Properties predicted by machine learning for possibly hypothetical materials (not simulated directly).

When Pd(111) on NaCl(110) (rock salt type) is calculated with ML-r²SCAN+rVV10 with HSE06 band edges, the electron barrier is 3.1 eV.

When the (010) surface of CrAg4Se2 in Cmmm is calculated with ML-r²SCAN, the work function is 4.5 eV.